P63/mmc NbSe2(0001) on P63/mmc InGaO3(10-12) by ML-r2SCAN+rVV10 with HSE06 band edges (remark: this method failed a lab check) => electron barrier 0.59 eV
monoclinic TaTe2(20-1) on a monoclinic SrAl4O7(100) substrate by ML-r2SCAN+rVV10 with HSE06 band edges (remark: this method failed a lab check) => electron barrier 3.81 eV
tetragonal TiH2(101) on a cubic Rb2SnCl6(100) substrate by ML-r2SCAN+rVV10 with HSE06 band edges (remark: this method failed a lab check) => electron barrier 0.44 eV
fcc Al(100) on a rhombohedral KLaO2(0001) substrate, coincidence cell 2 by ML-r2SCAN+rVV10 with HSE06 band edges (remark: this method failed a lab check) => electron barrier 4.31 eV
I4/mcm Co2B(101) on P63/m Si3N4(0001) by ML-r2SCAN+rVV10 with HSE06 band edges (remark: this method failed a lab check) => electron barrier 4.24 eV
bcc Ta(100) on a rhombohedral RbDyS2(10-14) substrate by ML-r2SCAN+rVV10 with HSE06 band edges (remark: this method failed a lab check; 4f levels left out) => electron barrier 0.33 eV
Fm-3m VN(100) on P-4m2 Si3Ge(110) [diamond structure (100)] by ML-r2SCAN+rVV10 with HSE06 band edges (remark: this method failed a lab check) => electron barrier 0.54 eV
CaCu5-type ThIr5(0001) on a cubic InAs(110) substrate by ML-r2SCAN+rVV10 with HSE06 band edges (remark: this method failed a lab check) => electron barrier -0.42 eV
hexagonal Ti3Se4(10-10) on a cubic AlAs(110) substrate by ML-r2SCAN+rVV10 with HSE06 band edges (remark: this method failed a lab check) => electron barrier 0.79 eV
cubic YPt3(100) on a cubic Cu3TaSe4(100) substrate by ML-r2SCAN+rVV10 with HSE06 band edges (remark: this method failed a lab check) => electron barrier 0.97 eV
tetragonal PdHg(110) on an orthorhombic InSbS3(001) substrate by ML-r2SCAN+rVV10 with HSE06 band edges (remark: this method failed a lab check) => electron barrier 0.31 eV
Cmcm Fe3Al2Si4(001) on P3m1 CuScS2(11-20) by ML-r2SCAN+rVV10 with HSE06 band edges (remark: this method failed a lab check) => electron barrier 0.71 eV